Rough figures, taken from calculations and perturbed at random.

The approximate PBE0 value of the Eb for (Ga_Al-N_O)^{4+} from Ga_Al^{0} + N_O^{4+} (positive if bound) for a pair made of a nitrogen atom occupying an oxygen lattice site and a gallium atom occupying an aluminum lattice site in α-alumina (R-3c) (remark: Ga_Al–N_O(+4) may not be converged; N_O(+4) may not be converged) is about 0.71 eV.
The approximate HSE06 hybrid DFT prediction for the Eb for Fermi level at the valence band maximum (positive if bound) of a pair made of a hydrogen interstitial and a vacancy on the tellurium sublattice in cubic zinc telluride (F-43m) (remark: v_Te–H_i can rearrange into a lower defect; v_Te can rearrange into a lower defect) is 0.06 eV.
The approximate HSE06 hybrid DFT value of the Eb for (Zn_Al-V_Al)^{-} from Zn_Al^{-} + V_Al^{0} (positive if bound) for a pair made of a vacancy on the aluminum sublattice and a zinc atom occupying an aluminum lattice site in wurtzite aluminum nitride (remark: Zn_Al–v_Al can rearrange into a lower defect; v_Al can rearrange into a lower defect) is about 0.25 eV.
At the approximate HSE06 hybrid DFT level, the Eb for Fermi level at the conduction band minimum (positive if bound) for a pair made of a silicon atom occupying an aluminum lattice site and a silicon atom occupying an aluminum lattice site in rhombohedral lanthanum aluminate is -0.14 eV.
The short answer is that the approximate r2SCAN meta-GGA Eb for (W_Hf-Zr_Hf)^{-} from W_Hf^{-} + Zr_Hf^{0} (positive if bound) for a pair made of a zirconium atom occupying a hafnium lattice site and a tungsten atom occupying a hafnium lattice site in monoclinic hafnium oxide is -0.10 eV.
The approximate HSE06 hybrid DFT functional places the Eb for (Zn_Ga-F_i)^{+} from Zn_Ga^{0} + F_i^{+} (positive if bound) for Zn on Ga's site next to interstitial F in wurtzite GaN (P63mc) (remark: Zn_Ga–F_i(+1) can rearrange into a lower defect; Zn_Ga–F_i can rearrange into a lower defect; F_i can rearrange into a lower defect) at about 1.18 eV.
Approximate HSE06 hybrid DFT puts the Eb for Fermi level at the valence band maximum (positive if bound) for a pair made of a hydrogen interstitial and a beryllium atom occupying a boron lattice site in hexagonal boron nitride at about 1.43 eV.
The table lists the approximate HSE06 hybrid DFT Eb for (N_P-H_i)^{+} from N_P^{0} + H_i^{+} (positive if bound) for a pair made of a hydrogen interstitial and a nitrogen atom occupying a phosphorus lattice site in zinc blende gallium phosphide as about 1.2 eV.
For Mg on Si's site next to P on Si's site in 4H-SiC (P63mc), the approximate HSE06 hybrid DFT Eb for Fermi level in the middle of the gap (positive if bound) is about 0.4 eV.
Within the approximate HSE06 hybrid DFT approximation, the Eb for (Sc_Hf-Ti_Hf)^{6-} from Sc_Hf^{-} + Ti_Hf^{2-} + 3 e⁻ (positive if bound) for a pair made of a titanium atom occupying a hafnium lattice site and a scandium atom occupying a hafnium lattice site in orthorhombic hafnium oxide (Pca2_1) (remark: some electrons of Sc_Hf–Ti_Hf(-6) may be the host's own; Sc_Hf–Ti_Hf(-6) may not be converged) takes the value about -0.1 eV.
